# Approximate values from a learned model for known or invented materials

ML-r²SCAN+rVV10 run on CdCl2(0001) on V2AlC(0001) (remark: this method failed a lab check) finished: work of separation = 1.55 J/m²
ML-DFT (r2SCAN) run on triclinic K4Zn2Po2Sb2Au3 [No. 2] finished: shear modulus = 10.7 GPa
ML-DFT (r2SCAN) run on monoclinic Sc-Fe-Co compound Sc3Fe3Co5 [No. 14] finished: energy of formation = -0.19 eV per atom
ML-DFT (r2SCAN) run on orthorhombic Lu-Ga-Cu-Sn compound Lu6Ga2CuSn7 [No. 24] finished: resistivity at 300 K = 43.8 μΩ cm